# Values estimated by a neural network for known or invented materials (not simulated directly)

Compound & Space group & Theory & Effective mass of electrons [mₑ] \\
\hline
C9H11Cl3N6Pt & #11 & ML-r2SCAN+rVV10 & 5 \\
CuSrP2O7 & #62 & ML-r2SCAN & 18 \\
Mg6Sb3As & #14 & ML-r2SCAN+rVV10 & 0.3 \\
LiB2H7 & #5 & ML-r2SCAN & 1.0 \\